formula; space group; method; remark; result
NaAgI2; P3m1, No. 156; ML-r²SCAN+rVV10; -; predicted electronic band gap 2.42 eV
Li2Ge6O13; C2, No. 5; ML-r2SCAN meta-GGA; without LO-TO splitting; highest optical phonon frequency at Γ 932 cm-1
Nd2Tm4Co3Sn6; C2/m, No. 12; ML-DFT (PBEsol); 4f levels left out; predicted electronic band gap 0.00 eV
amorphous Si0.72La0.22Ta0.06O1.92; -; ML-r2SCAN meta-GGA; a learned potential made the glass; predicted bandgap energy with band tails included 4.37 eV
(10-10) BaDyPd2Ga2 surface; P-3m1, No. 164; ML-r2SCAN meta-GGA; -; specific surface energy 1.11 J/m2
NbIr3/β-Ga2O3 (001) contact; -; ML-r2SCAN meta-GGA; -; interfacial energy σ 2.11 J/m2
Cu11P6O26; P-1, No. 2; ML-r2SCAN meta-GGA; -; shear modulus G 46.0 GPa
Ca2La2MgTi3O12; I-42d, No. 122; ML-r²SCAN+rVV10; -; shear modulus G 91 GPa